# Surrogate-model predictions for real and hypothetical materials (not calculations)

Formula	Symmetry	Case	Functional	Remark	Result
Si3O2	R-3c	-	ML-GGA-PBEsol	-	K0 86 GPa
CuHgTe2	I-42d, #122	-	ML-r²SCAN	-	formation energy from the elements -0.09 eV/atom
Si covered by a-Si0.6Al0.4O0.72N0.72	-	-	ML-r2SCAN with hybrid band edges	a learned potential made the glass; this method failed a lab check	conduction-band offset (insulator minus the semiconductor) 1.77 eV
6H-SiC(0001)–TiB interface	-	-	ML-r2SCAN with HSE06 band edges	this method failed a lab check	ΦBn 0.74 eV
a-Hf0.94Mg0.06O0.384N1.038	-	-	ML-r2SCAN+rVV10	a learned potential made the glass	Young modulus 168 GPa
BaMoO6V	C2, #5	-	ML-r2SCAN+U	without LO-TO splitting	top zone-centre optical mode 773 cm^-1
LaCo2Sb2	P4/nmm	-	ML-r²SCAN	-	estimated E_gap 0.00 eV
C2CeNZr2	P4/mmm, #123	-	ML-r²SCAN	-	modulus of rigidity 130 GPa
amorphous 42.9In2O3·32.9TiO2·24.3ZrO2	-	-	ML-r²SCAN	a learned potential made the glass	static relative permittivity εr 20.1
Bi3CuSe10Sr4W2 (001) surface	P212121, #19	from the bulk band edges	ML-r²SCAN	-	ionization energy 4.97 eV
Ru (11-20) surface	P63/mmc, #194	-	ML-r²SCAN	-	r²SCAN adsorption energy of O -0.79 eV
Nb2Ni (221) surface	P42/mnm, #136	-	ML-r²SCAN	-	surface formation energy 2.63 J/m^2
Al8C7Hf	R3m, #160	-	ML-r²SCAN	-	K0 175 GPa
RhZn2	P4/mmm, #123	-	ML-r²SCAN	-	modulus of rigidity 62 GPa
AgGa (001) surface	Pnma, #62	-	ML-r²SCAN	-	r²SCAN adsorption energy of H 0.22 eV
B2Ir3Mg	P6/mmm, #191	-	ML-r²SCAN	-	formation energy from the elements -0.44 eV/atom
ordered Na0.5Li0.5Ti2VN4	R-3m, #166	-	ML-r²SCAN	-	estimated E_gap 0.00 eV
InO6Tl3	R-3, #148	-	ML-r²SCAN	-	effective mass of holes 3.03 mₑ
BaGe2	P21/c, #14	V_Ge defect, Δμ at the growth limit of lowest defect ΔHf	ML-r2SCAN with HSE06 band edges	further charges may be stable	formation energy ΔEf with the Fermi level at the center of the bandgap 0.81 eV
Na2CdAs4	Fddd	-	ML-HSE	-	estimated E_gap 0.96 eV
BiIn7O32Sb8 (010) surface	Cm, #8	-	ML-r²SCAN	-	surface formation energy 1.16 J/m^2
PbOHf4N2H16I4Br2	P1	-	ML-optB86b-vdW	-	estimated E_gap 1.23 eV
Hf3O6H8	P21212	-	ML-HSE06, on the structure from r2SCAN+rVV10	-	HSE06 electronic dielectric constant 4.11
amorphous P0.7Ta0.3O2.5 on 4H-SiC	-	-	ML-r2SCAN with hybrid band edges	a learned potential made the glass; this method failed a lab check	conduction-band offset (insulator minus the semiconductor) 2.54 eV
Bi5TeY6	C2/m, #12	V_Te^0 defect, tellurium-rich environment	ML-r2SCAN+rVV10	-	formation enthalpy 4.58 eV
Hg0.3125Zn0.4375Cd0.25S/Zn0.625Cd0.375Se heterojunction, (001) orientation, at the in-plane lattice constant of InP	-	-	ML-HSE06 + spin-orbit coupling	this method failed a lab check	conduction-band offset (second layer minus the first layer) 0.42 eV
ordered Mg0.5Cd0.5O	R3, #146	-	ML-HSE	-	estimated E_gap 2.61 eV
Be5Se2S3	I-43m	-	ML-DD-r2SCANH	-	estimated E_gap 4.39 eV
LaMg2AuGe	I4mm	-	ML-r²SCAN	-	bulk resistivity at room temperature 24.3 micro-ohm cm
In0.9375Al0.0625As0.5625P0.4375/In0.9375Al0.0625P heterojunction, (001) orientation, at the in-plane lattice constant of GaAs	-	-	ML-HSE06 + spin-orbit coupling	this method failed a lab check	valence-band offset (first layer minus the second layer) 0.40 eV
a-Ga21As16Te10Se53	-	-	ML-HSE	a learned potential made the glass	estimated electronic gap not counting tail states 1.96 eV
As8GaO32Sc7	P-4m2, #115	V_O^0 defect, oxygen-rich environment	ML-r²SCAN	-	formation enthalpy 2.08 eV